Output of a DFT surrogate for materials that may not exist (not calculations)

Task: estimate the ML-r2SCAN with HSE06's shift result for a-Si0.93Sr0.07O0.985N0.63 (remark: a learned potential made the glass; this method failed a lab check).
Answer: estimated E_Tauc 5.25 eV

Q: What does ML-r2SCAN with HSE06 band edges give for chlorine replacing oxygen in β-B4O7Sn (remark: further charges may be stable)?
A: The transition level ε(+/0) measured from the VBM is 4.34 eV.

Task: estimate the ML-DFT (r2SCAN) result for amorphous Co56B25Te11Hf8 (remark: a learned potential made the glass).
Answer: formation energy E_f -0.06 eV per atom

Task: estimate the ML-RPBE result for tetragonal Al5FeMg(101) surface (space group P4/mmm, No. 123).
Answer: DFT (RPBE) adsorption energy for C* 2.19 eV

Q: What does ML-HSE06 + SOC give for the ZnCdSe (62.5% Zn)–CdSSe (87.5% Se) heterointerface, strained to GaAs (001) (remark: this method failed a lab check)?
A: The valence band step from CdS0.125Se0.875 to Zn0.625Cd0.375Se is -0.06 eV.

Task: estimate the ML-r2SCAN+rVV10 with HSE06 band edges result for the titanium disulfide/tin selenide monolayer contact (remark: this method failed a lab check).
Answer: n-type barrier height 1.56 eV

Q: What does ML-r2SCAN+rVV10 with HSE06 band edges give for a zirconium dihydride (101)/iron diphosphide (001) stack (remark: this method failed a lab check)?
A: The n-type barrier height is 0.76 eV.

Task: estimate the ML-DFT (r2SCAN) result for a WNi4/silicon(111) Schottky junction, with segregated Te.
Answer: interfacial energy σ -0.13 J/m²

Task: estimate the ML-DFT (r2SCAN) result for amorphous Sn54Mo27B19 oxide (remark: a learned potential made the glass).
Answer: low-frequency dielectric constant 12.0

Q: What does ML-DFT (r2SCAN) give for tetragonal In7K5 (space group I41md, No. 109)?
A: The B0 is 16.1 GPa.

Q: What does ML-r2SCAN+rVV10 with HSE06 band edges give for ruthenium diphosphide (101) on thorium dioxide (110)?
A: The valence band step from ThO2 to RuP2 is 2.74 eV.

Q: What does ML-r2SCAN+U give for triclinic AlAsCu2O6 (space group P1, No. 1) (remark: without LO-TO splitting)?
A: The highest optical phonon frequency at Γ is 749 cm⁻¹.

Q: What does ML-DFT (r2SCAN) give for monoclinic C3Mo2ScY (space group Cm, No. 8)?
A: The B0 is 170 GPa.

Task: estimate the ML-DFT (r2SCAN) result for PtTl on amorphous HfO2 with 2 O/nm² between them (remark: a learned potential made the glass).
Answer: unrelaxed W_sep 1.36 J/m²

Task: estimate the ML-HSE06, on the structure from r2SCANh result for GdBiO3 (space group R3c).
Answer: HSE06 electronic dielectric constant 4.59

Task: estimate the ML-r2SCAN+rVV10 result for the titanium nitride (110)/tin disulfide monolayer contact.
Answer: unrelaxed work of adhesion 4.40 J/m²

Task: estimate the ML-r2SCAN+rVV10 with HSE06 band edges result for a bcc tungsten(100)/zirconium silicate (110) stack, fit 2 (remark: this method failed a lab check).
Answer: n-type barrier height 1.59 eV

Q: What does ML-hybrid DFT (HSE06) give for orthorhombic CuLaO4(110) surface (space group Cmcm, No. 63) (from the bulk band edges)?
A: The IP is 6.77 eV.

Q: What does ML-DFT (r2SCAN) give for tetragonal Mn4Nb5Ru (space group P4/mmm, No. 123)?
A: The shear modulus is 103 GPa.

Task: estimate the ML-r2SCAN+rVV10 result for monoclinic AsAu2SbTe2 (space group Cc, No. 9).
Answer: effective mass of holes 0.36 m_e

Q: What does ML-r2SCAN with HSE06 band edges give for Ge on B's site in Ba2Ca(BO3)2 (space group C2/m) (in the growth that favours it most) (remark: further charges may be stable)?
A: The formation energy with the Fermi level at midgap is 1.75 eV.

Task: estimate the ML-DFT (r2SCAN) result for Ba3MgS3O (space group P-1).
Answer: E_f -2.37 eV per atom

Task: estimate the ML-HSE06 + SOC result for the GaAsSb (12.5% Sb)–magnesium selenide heterointerface, strained to In0.875Al0.125As (001) (remark: this method failed a lab check).
Answer: valence band step from MgSe to GaAs0.875Sb0.125 2.04 eV

Task: estimate the ML-r2SCAN with HSE06 band edges result for interstitial nitrogen in tetragonal N2SrZn2 (space group I41/a, No. 88) (remark: further charges may be stable).
Answer: transition level ε(+/0) measured from the VBM 1.04 eV

Task: estimate the ML-r2SCAN+rVV10 with HSE06 band edges result for zirconium triselenide (001) on TiGe(100) [P213].
Answer: valence band step from TiGe to ZrSe3 -0.19 eV

Q: What does ML-DFT (r2SCAN) give for TiSeNO7 (space group P21/c)?
A: The shear modulus is 18.8 GPa.

Task: estimate the ML-r2SCAN with hybrid band edges result for a-Nb2O5 deposited on silicon (remark: a learned potential made the glass; this method failed a lab check).
Answer: conduction band offset (Nb2O5 relative to Si) 0.17 eV

Task: estimate the ML-DFT (r2SCAN) result for hexagonal CdIrSn (space group P-62m, No. 189).
Answer: resistivity ρ at 300 K 23.0 μΩ-cm

Task: estimate the ML-DFT (r2SCAN) result for tetragonal Br2La2O7Ta2 (space group P42/m, No. 84) (remark: without LO-TO splitting).
Answer: highest optical phonon frequency at Γ 848 cm⁻¹

Task: estimate the ML-DFT (r2SCAN) result for CdNi2O4 (space group R-3m).
Answer: B0 155 GPa

Q: What does ML-hybrid DFT (HSE06) give for a-Ge30Si13Te33Se24 (remark: a learned potential made the glass)?
A: The estimated Eg excluding tail states is 1.64 eV.

Task: estimate the ML-r2SCAN with HSE06 band edges result for a VZn3/aluminum nitride (10-10) Schottky junction (remark: this method failed a lab check).
Answer: n-type barrier height 2.80 eV